Compound & Theory & Remark & Result \\
\hline
Ni5Ga3 on InGaAs2(001) & ML-r2SCAN & - & specific interfacial energy 1.02 J/m² \\
glassy (SiO$_{2}$)$_{0.651}$(La$_{2}$O$_{3}$)$_{0.183}$(ZnO)$_{0.166}$ & ML-r²SCAN+rVV10 & a learned potential made the glass & modulus of elasticity 75 GPa \\
glassy Ga$_{48}$Ge$_{19}$As$_{11}$Sb$_{17}$Se$_{5}$ (at.%) & ML-HSE06 & a learned potential made the glass & predicted energy gap excluding band tails 1.64 eV \\
Mo$_{3}$Be/a-ZrO$_{2}$ gate stack & ML-r2SCAN & a learned potential made the glass; this method failed a lab check & Φ$_{m}$,eff 4.02 eV \\